# A fitted model's guesses for real and hypothetical materials

crystal  functional  remark  ρ [g/cc]
57La₂O₃-31Y₂O₃-12B₂O₃ glass (mol%)  ML-r²SCAN+rVV10  a learned potential made the glass  5.67
amorphous Zr70Ta20Al10 oxide  ML-r²SCAN+rVV10  a learned potential made the glass  5.95
amorphous Si51Ge20Te29  ML-r²SCAN+rVV10  a learned potential made the glass  4.16
Si₀.₆₇Sr₀.₃₃O₀.₆₂N₀.₇ glass  ML-r²SCAN+rVV10  a learned potential made the glass  3.47
amorphous Co51Zr35P14  ML-r²SCAN  a learned potential made the glass  7.45
61.5MgO-35.9WO₃-2.6Na₂O glass (mol%)  ML-r²SCAN+rVV10  a learned potential made the glass  5.05
Ta₀.₇₁Si₀.₂₉O₁.₀₈₁N₀.₈₄₉ glass  ML-r²SCAN+rVV10  a learned potential made the glass  7.33
Ni₄₇Zr₃₆Co₁₁W₆ glass  ML-r²SCAN  a learned potential made the glass  8.64